Machine-learning estimates, not calculations

formula & space group & system & method & result \\
\hline
rhombohedral LaAlO$_{3}$ & No. 167 & pair made of a missing La atom and an O-on-Al antisite & ML-HSE06 & binding energy E$_{b}$ for neutral pair from neutral constituents (positive means attraction) 3.93 eV \\
ZnTe & - & pair made of Sc substituting for Zn and Ni substituting for Zn & ML-HSE06 & binding energy E$_{b}$ for neutral pair from neutral constituents (positive means attraction) 1.31 eV \\
ordered Hf$_{0.5}$Zr$_{0.5}$O$_{2}$ & No. 7 & pair made of an interstitial H atom and Li substituting for Hf, ordered alloy structure & ML-predicted HSE06 & binding energy E$_{b}$ for neutral pair from neutral constituents (positive means attraction) 5.09 eV \\
4H-SiC & - & pair made of Ti substituting for Si and S substituting for Si & ML-predicted HSE06 & binding energy E$_{b}$ for $\mathrm{S_{Si}}^{0}$ + $\mathrm{Ti_{Si}}^{-1}$ -> ($\mathrm{S_{Si}}$-$\mathrm{Ti_{Si}}$)$^{-1}$ (positive means attraction) 0.65 eV \\
ceria (CeO$_{2}$) & No. 225 & pair made of Te substituting for O and Sc substituting for Ce & ML-HSE06 & binding energy E$_{b}$ for $\mathrm{Sc_{Ce}}^{-1}$ + $\mathrm{Te_{O}}^{+6}$ -> ($\mathrm{Sc_{Ce}}$-$\mathrm{Te_{O}}$)$^{+5}$ (positive means attraction) 2.34 eV \\
bixbyite In$_{2}$O$_{3}$ & - & pair made of a missing O atom and Sc substituting for In & surrogate HSE06 & binding energy E$_{b}$ for $\mathrm{Sc_{In}}^{0}$ + $\mathrm{V_{O}}^{+2}$ -> ($\mathrm{Sc_{In}}$-$\mathrm{V_{O}}$)$^{+2}$ (positive means attraction) 0.07 eV \\
rutile SnO$_{2}$ & - & pair made of an interstitial Cu atom and Si substituting for Sn & ML-predicted HSE06 & binding energy E$_{b}$ for $\mathrm{Si_{Sn}}^{0}$ + $\mathrm{Cu_{i}}^{+2}$ -> ($\mathrm{Si_{Sn}}$-$\mathrm{Cu_{i}}$)$^{+2}$ (positive means attraction) 0.81 eV \\
monoclinic HfO$_{2}$ & - & pair made of W substituting for Hf and W substituting for Hf & surrogate HSE06 & binding energy E$_{b}$ for neutral pair from neutral constituents (positive means attraction) 0.17 eV \\
InGaZnO$_{4}$ & No. 10 & pair made of Sn substituting for In and Si substituting for Zn, ordered alloy structure & ML-predicted HSE06 & binding energy E$_{b}$ for $\mathrm{Si_{Zn}}^{+2}$ + $\mathrm{Sn_{In}}^{+1}$ -> ($\mathrm{Si_{Zn}}$-$\mathrm{Sn_{In}}$)$^{+3}$ (positive means attraction) -0.65 eV \\
Si & - & pair made of an interstitial Na atom and a vacancy & ML-HSE06 & binding energy E$_{b}$ for $\mathrm{V_{Si}}^{-1}$ + $\mathrm{Na_{i}}^{+1}$ -> ($\mathrm{V_{Si}}$-$\mathrm{Na_{i}}$)$^{0}$ (positive means attraction) 1.02 eV \\
zinc-blende CdTe & F-43m & I on Te's site next to Mg on Cd's site & ML-estimated HSE06 & binding energy E$_{b}$ for neutral pair from neutral constituents (positive means attraction) 0.15 eV \\
anatase TiO$_{2}$ & No. 141 & pair made of Y substituting for Ti and Sn substituting for Ti & surrogate HSE06 & binding energy E$_{b}$ for $\mathrm{Sn_{Ti}}^{0}$ + $\mathrm{Y_{Ti}}^{+1}$ -> ($\mathrm{Sn_{Ti}}$-$\mathrm{Y_{Ti}}$)$^{+1}$ (positive means attraction) 0.04 eV \\
zinc-blende Si$_{0.5}$Ge$_{0.5}$ & - & pair made of Zr substituting for Si and Sc substituting for Si, ordered alloy structure & ML-estimated HSE06 & binding energy E$_{b}$ for p-type limit, E$_{F}$ = E$_{v}$ (positive means attraction) 0.03 eV \\
zircon (ZrSiO$_{4}$) & - & pair made of Hf substituting for Si and Cu substituting for Zr & ML-predicted HSE06 & binding energy E$_{b}$ for $\mathrm{Cu_{Zr}}^{0}$ + $\mathrm{Hf_{Si}}^{0}$ -> ($\mathrm{Cu_{Zr}}$-$\mathrm{Hf_{Si}}$)$^{0}$ (positive means attraction) 0.73 eV \\
rutile GeO$_{2}$ & No. 136 & pair made of a missing O atom and S substituting for O & ML-predicted HSE06 & binding energy E$_{b}$ for $\mathrm{S_{O}}^{0}$ + $\mathrm{V_{O}}^{+2}$ -> ($\mathrm{S_{O}}$-$\mathrm{V_{O}}$)$^{+2}$ (positive means attraction) 0.78 eV \\
GaAs & - & pair made of Y substituting for Ga and S substituting for As & ML-estimated HSE06 & binding energy E$_{b}$ for neutral pair from neutral constituents (positive means attraction) 0.33 eV \\